Machine-learning estimates for known or invented materials:

With ML-r2SCAN, we obtain for MnAl3 (#146) a bare conduction-electron plasma energy E_p of 2.14 eV.